| Compound | Symmetry | Theory | Predicted VBM–CBM gap [eV] |
|---|---|---|---|
| TaNbAsO6F | Imma | ML-GW (G0W0@HSE06) | 4.08 |
| Ca3H5Br | Cmcm | ML-HSE06 | 3.14 |
| Ba1 Cd2 O3 | Imm2 | ML-HSE06 | 1.67 |
| Hg2 O10 Ru2 Te1 Zr1 | Pma2 | ML-DD-r2SCANH with spin-orbit coupling | 1.51 |
| Ba2 H8 O8 Sc1 Tl1 | Pca2₁ | ML-HSE06 | 4.15 |
| Cr1 Mg1 O8 P2 Sr1 | P-1 | ML-G0W0 with spin-orbit coupling | 5.02 |
| Al4 La4 O15 Sr1 Ti1 | Pmma | ML-HSE06 | 4.08 |
| Ca1 Mo1 N5 | P2₁/m | ML-HSE06 | 0.05 |
| CsK(ClO4)2 | P21/m | ML-HSE06 | 7.99 |
| Cu1 Fe1 S1 Te1 | Pmm2 | ML-HSE06 | 0.55 |
| As1 Mn2 O6 Ta1 | C2/m | ML-HSE06 with spin-orbit coupling | 2.99 |
| Ge15 O48 Ta1 Zn16 | P1 | ML-HSE06 | 0.68 |
| N5 Th1 Y4 | R-3m | ML-HSE06 | 0.00 |
| Ca5 F1 O15 Re3 | P6₃cm | ML-HSE06 | 4.26 |
| La5 O7 S6 V3 | I-42m | ML-HSE06 | 0.93 |
| Cs2 F12 Pu1 Sc3 | R-3m | ML-HSE06 | 1.66 |
| NH₄AgAsO₃F·H₂O | Pc | ML-HSE06 | 3.99 |
| K1 Np1 Se3 Zn1 | Cmcm | ML-HSE06 | 1.66 |
| La3 O1 Sb3 Se2 Te1 | Cm | ML-HSE06 | 0.08 |
| Cs1 N3 Zr2 | P-3m1 | ML-HSE06 | 2.08 |
| Mo1 O5 Zn2 | C2/m | ML-HSE06 | 4.02 |
| ordered KMg₀.₅Hg₀.₅F₃ | Fm-3m | ML-HSE06 | 4.92 |
| Ru₃(SeO₄)₄·2H₂O | P2₁/c | ML-HSE06 | 2.22 |
| Be1 Se2 Zn1 | Pmn2₁ | ML-HSE06 | 3.39 |